Values estimated by a neural network (not calculations)

TaS [P-6m2], S migration by the vacancy mechanism, path: the easiest
functional: ML-r2SCAN on a learned potential's paths
migration barrier: 2.04 eV

SnBiSbO6 [R3]
functional: ML-r2SCAN+U
bulk modulus: 143 GPa

NiZr3O (130) [Cmcm]
functional: ML-RPBE
adsorption energy of H by RPBE: -1.00 eV

Zn2Lu [Imma]
functional: ML-DFT-r2SCAN
plasma energy in r2SCAN: 4.83 eV

Al [P63/mmc], Cr at infinite dilution
functional: ML-DFT-r2SCAN
heat of solution from its element: -0.23 eV

CdLiPO4 [P1]
functional: ML-DFT-HSE06
electronic permittivity: 2.74

Mg2TeO [I-42d], Mg vacancy
functional: ML-DFT-HSE06
remark: further charges may be stable
transition level above valence band (0/-1): 1.07 eV

GaAs [F-43m], substitutional Fe impurity at the Ga site
functional: an ML model of the study of a defect (r2SCAN+rVV10, against HSE06's band edges)
remark: further charges may be stable
defect's formation energy in mid-gap, under the growth that favours it: 0.94 eV

ZnH4P2O4 (001) [Pmma], from the bulk band edges
functional: ML-DFT-HSE06
ionization energy: 7.34 eV

RhRu4Ni4GaZn10 [P1]
functional: ML-DFT-r2SCAN
plasma frequency: 3.45 eV

amorphous Sb20Ge11Ga2Se67
functional: ML-r2SCAN+D3
remark: a learned potential made the glass
formation energy: -0.17 eV/atom

amorphous zirconium-germanium-arsenic-tellurium (12 at.% Zr, 59 at.% Ge, 26 at.% As and 3 at.% Te)
functional: ML-DFT-r2SCAN
remark: a learned potential made the glass
static dielectric constant: 23.2